Learned estimates of DFT results for known or invented materials (not calculations).

formula & space group & theory & estimated VBM–CBM gap [eV] \\
\hline
Y₂ZrC & Immm, #71 & ML-r2SCAN & 0.00 \\